{"compound": "Ag5Ga3", "space_group": "No. 115", "system": "(0 0 1) facet", "method": "ML-DFT (r2SCAN)", "specific surface energy [J/m^2]": 0.75}